| compound | space group | functional | solar absorptance at zero transmittance [%] |
|---|---|---|---|
| RhAl8 | I4/mmm | ML-r²SCAN | 21 |
| ZrRh2Zn9 | I41/amd | ML-r²SCAN | 38 |
| La3Ir8Zn | R3m | ML-r²SCAN | 35 |
| NbBe12 | I4/mmm | ML-r²SCAN | 44 |